Task: estimate the ML-r2SCAN meta-GGA result for W15O37N3 (C2/m).
Answer: modulus of rigidity (G) 103 GPa

Task: estimate the ML-r²SCAN+U result for the (11-23) facet of BaLaMnFeO6 (R3).
Answer: E_surf 1.24 J/m2

Q: What does ML-r2SCAN meta-GGA give for a LuSi/CdS(10-10) stack?
A: The interface energy E_int is -1.17 J/m2.

Q: What does ML-r²SCAN+rVV10 with HSE06 band edges give for 1L-PdSe2 on a NbS2 electrode (remark: this method failed a lab check)?
A: The n-SBH is 1.81 eV.

Q: What does ML-r²SCAN+rVV10 with HSE06 band edges give for orthorhombic La2TiO5(001)/cubic InP(100), coincidence cell 2?
A: The hole barrier from La2TiO5 into InP is -2.57 eV.

Task: estimate the ML-r2SCAN meta-GGA result for the Hg impurity in Ni at T = 650 K.
Answer: intergranular segregation free energy -0.80 eV

Q: What does ML-r²SCAN+rVV10 with HSE06 band edges give for 1L-BiOCl on a Tl(0001) electrode (remark: this method failed a lab check)?
A: The n-SBH is -0.42 eV.

Task: estimate the ML model of a dielectric-dependent hybrid + spin-orbit coupling result for the PbHfO3/SrxPb1−xZrO3 (x = 0.5) interface, pseudomorphic on SrZr0.75Hf0.25O3(001) (remark: this method failed a lab check).
Answer: hole barrier from PbHfO3 into Sr0.5Pb0.5ZrO3 -0.04 eV

Task: estimate the ML-r²SCAN+rVV10 result for Pb(001) on a scheelite-structured SrMoO4(001) substrate (remark: this method failed a lab check).
Answer: W_sep 0.31 J/m2

Q: What does ML-r²SCAN+rVV10 give for cubic Mg2GeO4(110) on a monoclinic BiSe2(100) substrate (remark: this method failed a lab check)?
A: The W_sep is 1.24 J/m2.

Q: What does ML-HSE06 hybrid DFT give for a hydrogen interstitial defect in magnesium tungsten oxide MgWO4 (P2/c) (remark: further charges may be stable)?
A: The (0/+) level relative to the valence band maximum is 4.00 eV.

Q: What does ML-r²SCAN+rVV10 give for a neutral sulfur vacancy in magnesium bismuth sulfide Mg6Bi2S9 (P-3m1) (sulfur chemical potential at its upper limit)?
A: The defect formation energy is 2.37 eV.

Task: estimate the ML-HSE06 hybrid DFT result for YSiO3F (P-62c).
Answer: clamped-ion dielectric permittivity ε(∞) 2.76

Q: What does ML-r2SCAN meta-GGA give for the a-SiO2/a-HfO2 interface with BiO_x interlayer (Bi dose 3.6×10¹⁴ cm⁻²) (remark: a learned potential made the glass; this method failed a lab check; the HfO2 is largely crystalline)?
A: The change in threshold voltage is -0.719 V.

Q: What does ML-r²SCAN+U give for NiSbAsO4 (Pmc2_1)?
A: The effective hole mass is 2.53 m0.

Q: What does ML-r²SCAN+rVV10 give for the (101) facet of Ba4AuGa intermetallic (P4/mmm)?
A: The E_surf is 0.48 J/m2.

Q: What does ML-r²SCAN+rVV10 with HSE06 band edges give for cubic ThN(100) on orthorhombic YCrO3(001) (remark: this method failed a lab check)?
A: The n-SBH is 1.63 eV.

Task: estimate the ML-r²SCAN+rVV10 result for Pnma GeSe(100) on P4/nmm NaMgAs(001), fit 2 (remark: this method failed a lab check).
Answer: W_sep 0.43 J/m2

Task: estimate the ML-r²SCAN+rVV10 result for Au(001) on a Ca-terminated orthorhombic perovskite-structured CaZrO3(010) substrate (remark: this method failed a lab check).
Answer: W_sep 0.93 J/m2

Task: estimate the ML-HSE06 + spin-orbit coupling result for In0.125Al0.875P0.25Sb0.75/AlAs0.375Sb0.625 on GaAs(001) (remark: this method failed a lab check).
Answer: hole barrier from In0.125Al0.875P0.25Sb0.75 into AlAs0.375Sb0.625 0.17 eV

Q: What does ML-r²SCAN+rVV10 give for a neutral tin vacancy in Ag2SnTe2S (Cmc2_1) (tin chemical potential at its upper limit)?
A: The defect formation energy is 1.67 eV.

Q: What does ML-r2SCAN meta-GGA give for the europium gadolinium selenide EuGd2Se4 (I-42d)?
A: The ion-clamped dielectric constant (r²SCAN) is 8.5.

Q: What does ML-r²SCAN+rVV10 give for YRhTiO5 (P21/c)?
A: The predicted Eg is 1.45 eV.

Task: estimate the ML-HSE06+D3 result for MnBrCl (R3m).
Answer: predicted Eg 4.48 eV